Rough figures, taken from calculations and perturbed at random.

Our approximate r²SCAN estimate of the metastable trap level E_t − E_v (3−/2−) for a Ge–Mg defect pair (Ge_Zr–Mg_Zr) in monoclinic O2Zr (P2_1/c, no. 14) is about 3.50 eV.
The entry for vacancy-assisted diffusion of substitutional Re on Nb sites in bcc Nb records the approximate r²SCAN solute–vacancy binding energy E_b (E_b > 0 for attraction) as about 0.18 eV.
Within approximate r²SCAN, the upper-bound migration barrier for 3D percolation for As migration by the interstitial mechanism in La2O3 (P-3m1, hexagonal, charge -1) (remark: The lowest form's or the saddle's largest moves, in the smaller cell and then in HSE06, add up to over 0.8 Å, so HSE06's value is less sure) comes to 1.09 eV.
Method: approximate r²SCAN; property: energy change on moving the dopant from the main interface site to the Si site in the sixth atomic layer on the Si0.75Ge0.25 side; structure: substitutional Sb on Ge or Si sites at the Si/Si0.75Ge0.25(001) heterointerface (1.66×10¹⁴ cm⁻²) (remark: the alloy is an ordered stand-in); value: 0.07 eV.
Note that the approximate HSE06 + SOC energy of segregation from the bulk for sample 15 of the contact of amorphous Ti0.50Si0.50 on silicon with Si replaced by Sb at plane 3, site 4 (4 Si neighbours) is -0.80 eV.
The binding energy E_b for Fermi energy at mid-gap (positive = bound) that approximate HSE06 assigns to a Mg–O defect pair (Mg_B–O_N) in hexagonal BN is about 3.78 eV.
Next is a Ca–Zn defect pair (Ca_Ga–Zn_Ga) in β-Ga2O3 (C2/m, no. 12), where approximate HSE06 puts the binding energy E_b for neutral pair from neutral constituents (positive = bound) at 0.75 eV.
For a P–vacancy defect pair (P_Si–V_Si) in zircon-type HfO4Si (remark: P_Si–v_Si(-3) may not be converged; P_Si–v_Si can rearrange into a lower defect), the trap level E_t − E_v (3−/0) expected from approximate HSE06 is 3.19 eV.
Next is PtSTe/indium monoselenide bilayer, where approximate r2SCAN+rVV10 with HSE06 band edges puts the conduction band discontinuity ΔE_c (positive if higher in PtSTe) at about 0.6 eV.
